Q: What does ML-r2SCAN shifted to the HSE06 gap give for ordered Li2Si0.875Ge0.125As1.75P0.25 (No. 38)?
A: The 589 nm absorption coefficient due to k-conserving transitions is 1.3 per μm.

Task: estimate the ML-r2SCAN+rVV10 shifted to the HSE06 gap result for K2SiAs2 (Ibam).
Answer: 589 nm absorption coefficient due to k-conserving transitions 0.2 per μm

Task: estimate the ML-r2SCAN+U shifted to the HSE06 gap result for K3Sr2USe6 (No. 12).
Answer: 589 nm absorption coefficient due to k-conserving transitions 0.0 per μm

Task: estimate the ML-r2SCAN shifted to the HSE06 gap result for BaSnSb2S6 (No. 15).
Answer: 589 nm absorption coefficient due to k-conserving transitions 1.9 per μm

Task: estimate the ML-r2SCAN shifted to the HSE06 gap result for Ag2BeSiSe4 (No. 121).
Answer: 589 nm absorption coefficient due to k-conserving transitions 1.9 per μm

Q: What does ML-r2SCAN shifted to the HSE06 gap give for Ce2B2O5S2 (No. 139)?
A: The 589 nm absorption coefficient due to k-conserving transitions is 12.6 per μm.

Task: estimate the ML-r2SCAN+rVV10 shifted to the HSE06 gap result for K3I2Br (P-3m1).
Answer: 589 nm absorption coefficient due to k-conserving transitions 0.0 per μm

Q: What does ML-r2SCAN+rVV10 shifted to the HSE06 gap give for Tl2Se4As (No. 2)?
A: The 589 nm absorption coefficient due to k-conserving transitions is 7.2 per μm.

Q: What does ML-r2SCAN+rVV10 shifted to the HSE06 gap give for PuTeO5 (Pbcm)?
A: The 589 nm absorption coefficient due to k-conserving transitions is 0.0 per μm.

Task: estimate the ML-r2SCAN shifted to the HSE06 gap result for K3SmU2O9 (No. 164).
Answer: 589 nm absorption coefficient due to k-conserving transitions 0.0 per μm

Task: estimate the ML-r2SCAN+rVV10 shifted to the HSE06 gap result for Re2O4Cl5 (No. 2).
Answer: 589 nm absorption coefficient due to k-conserving transitions 0.1 per μm

Q: What does ML-r2SCAN+U shifted to the HSE06 gap give for In2AlRuO6 (No. 146)?
A: The 589 nm absorption coefficient due to k-conserving transitions is 1.0 per μm.